# Neural-network predictions for possibly hypothetical materials (not simulated directly)

When CdSe (10-10) with a PtSn overlayer is calculated with ML-DFT-r2SCAN, the specific interfacial energy is 0.9 J m⁻². We ran ML-r2SCAN+rVV10 with HSE06 band edges on the In (001)/monolayer HfS2 contact (remark: this method failed a lab check) and found that its n-type SBH is 0.3 eV.